ML estimates for known or invented materials (not first-principles results).

Sc3CuGe2Bi3Se7 (Fd-3m) was studied in ML-r²SCAN, where its spin polarisation at Fermi level equals 10 %.
monoclinic strontium magnesium cobalt oxide SrMg14CoO16 (Cm) was studied in ML-r²SCAN, where its distance to the next valence band of its spin equals 0.090 eV.